In the case of Zr0.82Nb0.18C0.94, the room-temperature ML-estimated elastic stiffness constant C44 is 151 gigapascals.

Sample: Al0.8W0.8448Co6.32Ru0.0352 intermetallic. Known ML-estimated second-order elastic constant C44: 181 GPa.